Surrogate-model predictions

estimated r2SCAN+rVV10 run on tetragonal TaNi2 (001)/tetragonal rubidium tetrafluoroaluminate (001) junction (remark: this method failed a lab check: work of separation) finished: work of separation = 0.2 J/m²